Surrogate-model predictions

Within ML-DFT-r2SCAN, EuB2Se4 in P21/c is found to have an electron density of states mass of 1.4 m_e. GaN(10-10) [P63mc] with a Sr4P2O(101) [I4/mmm] overlayer, lattice match 3 was studied in ML-r2SCAN+rVV10, where its interface dipole equals -2.3 eV. Within ML-r2SCAN+rVV10 with HSE06 band edges, a Co_{Mg} center in CsMgSb in P4/nmm (in the growth that favours it most) (remark: further charges may be stable) is found to have a formation energy with Fermi level at valence band top (charge 0) of 1.2 eV. Na2CuO2 in C2/m was studied in ML-DFT-r2SCAN, where its universal anisotropy index equals 2.1. The (001) face of Sr5Ni3 in I4/mcm was studied in ML-DFT-r2SCAN, where its tensile surface stress averaged over directions equals 0.2 N/m. Within ML-r2SCAN+U shifted to the HSE06 gap, BaCu14O9 in Cmcm is found to have a refractive index at long wavelengths of 2.4. CsNiCrF6 in Imma was studied in ML-r2SCAN+U, where its distance to the next conduction band of its spin equals 0.2 eV. SeFeGa2 in Cmcm was studied in ML-DFT-r2SCAN, where its magnon bandwidth equals 269 meV. Within ML-DFT-HSE06, YFe2Co6Si3O15 in P3m1 is found to have a birefringence of 0.03. Within ML-r2SCAN with HSE06's shift, amorphous Zn0.57Li0.43O0.785 (remark: a learned potential made the glass; this method failed a lab check) is found to have a refractive index at 633 nm of 1.92. Within ML-DFT-r2SCAN, Y5Pt2O12 in C2/m is found to have a density of 6.8 g/cm³. Within ML-DFT-r2SCAN, Si3PtC in Pm-3m (remark: probably metallic, and in good metals electrons carry most of the heat) is found to have a minimum lattice thermal conductivity of 1.4 W/(m K).